Estimated by a model fitted to DFT

cubic ScRh<sub>3</sub>(100) on a tetragonal ThCl<sub>4</sub>(001) substrate | ML-r²SCAN+rVV10 (remark: this method failed a lab check: work of separation) | work of separation 1.05 J m⁻²
cubic GdSb(100) on a cubic Au(100) substrate | ML-r²SCAN+rVV10 | work of separation 1.81 J m⁻²
P63mc MgTe(10-10) on P63/mmc InGaO3(0001) | ML-r²SCAN+rVV10 | work of separation 0.7 J m⁻²
hexagonal CrSb(10-10) on a cubic Ag(111) substrate | ML-r²SCAN+rVV10 | work of separation 1.34 J m⁻²
tetragonal TaRu(101) on a cubic C(110) substrate | ML-r²SCAN+rVV10 (remark: this method failed a lab check: work of separation) | work of separation 5.15 J m⁻²
cubic MgAu(110) on a cubic YPt<sub>2</sub>(110) substrate | ML-r²SCAN+rVV10 | work of separation 2.34 J m⁻²
cubic Pt(111) on a hexagonal YbSi<sub>2</sub>(10-11) substrate | ML-r²SCAN+rVV10 | work of separation 4.06 J m⁻²
Im-3m Na(110) on Pa-3 RuTe2(110) | ML-r²SCAN+rVV10 (remark: this method failed a lab check: work of separation) | work of separation 1.29 J m⁻²
orthorhombic TiGe<sub>2</sub>(111) on an orthorhombic SrCO<sub>3</sub>(001) substrate | ML-r²SCAN+rVV10 (remark: this method failed a lab check: work of separation) | work of separation 0.36 J m⁻²
Cu3Au(111) on Zr-ended CaZrO3(010) (orthorhombic perovskite structure) | ML-r²SCAN+rVV10 (remark: this method failed a lab check: a work of adhesion's change between two substrates) | work of separation 1.16 J m⁻²
Fd-3m ZrW2(111) on R-3m Th3N4(0001) | ML-r²SCAN+rVV10 (remark: this method failed a lab check: work of separation) | work of separation 2.89 J m⁻²
La(111) on an antifluorite-structured Li<sub>2</sub>O(110) substrate | ML-r²SCAN+rVV10 (remark: this method failed a lab check: a work of adhesion's change between two substrates) | work of separation 1.08 J m⁻²
P-3m1 MgI2(01-11) on R-3m MgCN2(01-12) | ML-r²SCAN+rVV10 | work of separation 0.33 J m⁻²
Pm-3m MgPd(110) on Pm-3m VIr3(100) | ML-r²SCAN+rVV10 | work of separation 3.8 J m⁻²
hexagonal BaAg<sub>5</sub>(0001) on a hexagonal Nb<sub>2</sub>GaC(0001) substrate | ML-r²SCAN+rVV10 | work of separation 3 J m⁻²
hexagonal Hf<sub>3</sub>Al<sub>3</sub>C<sub>5</sub>(0001) on a cubic Co<sub>2</sub>FeSi(111) substrate | ML-r²SCAN+rVV10 | work of separation 4.04 J m⁻²
Pb(001) on a TaN(10−11) (ε-TaN type) substrate | ML-r²SCAN+rVV10 (remark: this method has passed no lab check, and failed one on pairs that react) | work of separation 1.39 J m⁻²
Pm-3m Po(100) on P-3m1 PtSe2(0001) | ML-r²SCAN+rVV10 | work of separation 0.51 J m⁻²
C2/m Zn2V2O7(110) on P3121 Te(10-10) | ML-r²SCAN+rVV10 | work of separation 0.31 J m⁻²
P63/mmc Mg(10-11) on P63/mmc Ti2InN(0001) | ML-r²SCAN+rVV10 | work of separation 2.73 J m⁻²
cubic Sr<sub>3</sub>SnO(100) on a cubic TaN(100) substrate | ML-r²SCAN+rVV10 | work of separation 1.31 J m⁻²
hexagonal CrSi<sub>2</sub>(10-10) on a cubic MgO(100) substrate | ML-r²SCAN+rVV10 | work of separation 1.01 J m⁻²
Im-3m W(111) on P42/mnm GeO2(101) | ML-r²SCAN+rVV10 (remark: this method failed a lab check: work of separation) | work of separation 3.34 J m⁻²
P4/mcc TaTe4(100) on I-4 BAsO4(100) | ML-r²SCAN+rVV10 (remark: this method failed a lab check: work of separation) | work of separation 0.25 J m⁻²